These calculated values have been blurred a little, so none is exact.

The approximate HSE result for the E_bind (energy released on pairing) for neutral pair from neutral constituents of substitutional phosphorus paired with substitutional arsenic (P_Ge–As_Ge) in alpha-Ge is 0.18 eV.
Checked the approximate HSE E_bind (energy released on pairing) for neutral pair from neutral constituents for substitutional nitrogen on the selenium site paired with substitutional molybdenum on the tungsten site (N_Se–Mo_W) in 2H-Se2W (P63/mmc) and got about -0.34 eV.
When an oxygen vacancy paired with substitutional magnesium on the silicon site (V_O–Mg_Si) in α-quartz O2Si (remark: the host may rearrange around Mg_Si(0)) is treated with approximate HSE, the E_bind (energy released on pairing) for neutral pair from neutral constituents is about 5.77 eV.
The approximate HSE number for the E_bind (energy released on pairing) for neutral pair from neutral constituents of a single vacancy paired with substitutional germanium (V_C–Ge_C) in diamond (C) is about 5.6 eV.
For the hydrogen interstitial paired with substitutional arsenic (H_i–As_Ge) in diamond-cubic Ge (Fd-3m), the approximate HSE E_bind (energy released on pairing) for neutral pair from neutral constituents is about 1.62 eV.
Note on Ag on Cd's site next to Na on Cd's site in zinc-blende CdTe (F-43m): E_bind (energy released on pairing) for neutral pair from neutral constituents with approximate HSE is 0.8 eV.
With exchange and correlation described by approximate HSE, the E_bind (energy released on pairing) for neutral pair from neutral constituents for substitutional scandium on the gallium site paired with substitutional arsenic on the nitrogen site (Sc_Ga–As_N) in wurtzite GaN is 0.12 eV.
The E_bind (energy released on pairing) for neutral pair from neutral constituents obtained with approximate HSE for substitutional vanadium on the silicon site paired with substitutional aluminum on the silicon site in 4H-CSi is 1.4 eV.
The value we adopt for the approximate HSE E_bind (energy released on pairing) for neutral pair from neutral constituents of C on Si's site next to interstitial O in alpha-quartz SiO2 (P3221) is 1.59 eV.
